Approximate values from a learned model (not first-principles results):

formula	space group	system	functional	result
Mn3FeCoNi3As2	R-3m	(01-15) surface	ML-RPBE	adsorption energy of atomic nitrogen at the GGA-RPBE level -0.58 eV
AlNiPt<sub>2</sub>Sb<sub>2</sub>(10-10)	#194	-	an ML model of the study of adsorption in HSE06+D4 (starting from r2SCAN's structures)	ΔE_O* (HSE06+D4) 0.36 eV
CuFe₃Dy₃	Cmcm	(010) surface plane	an ML model of the study of adsorption in HSE06+D4 (starting from r2SCAN's structures)	energy of adsorption of CH<sub>3</sub> from the D4-corrected HSE06 hybrid functional -0.13 eV
Er<sub>2</sub>FeIr<sub>3</sub>(10-12)	#194	-	ML-RPBE	adsorption energy of atomic hydrogen at the GGA-RPBE level -0.75 eV
Nb<sub>2</sub>OTa(11-23)	#167	-	ML-RPBE	adsorption energy of atomic nitrogen at the GGA-RPBE level -2.48 eV
AsBe<sub>2</sub>S<sub>2</sub>(2 1 0)	#127	-	an ML model of the study of adsorption in HSE06 (starting from r2SCAN's structures)	HSE06 adsorption energy of CO -0.68 eV
CrO<sub>9</sub>Sc<sub>3</sub>Sr<sub>2</sub>(3 1 0)	#15	-	an ML model of the study of adsorption in HSE06+D4 (starting from r2SCAN's structures)	energy of adsorption of OH from the D4-corrected HSE06 hybrid functional 0.27 eV
La4V6O19	I23	(110) surface	ML-RPBE	adsorption energy of atomic oxygen at the GGA-RPBE level -0.44 eV